Estimates, from a fitted model

Zn$_{0.93}$Mg$_{0.07}$O possesses an ML-estimated incompressibility of 124 GPa.

GdFe$_{2}$As$_{2}$ possesses an ML-estimated rigidity modulus of 29.4 gigapascals.

rhombohedral Ba$_{2}$Fe$_{9}$S$_{14}$ (space group R-3m) possesses an ML-estimated c-axis lattice constant of 12.8 Å.

Au4Br13Rb3Tm2 (Pn-3) possesses an ML-estimated lattice parameter of 12.50 Å.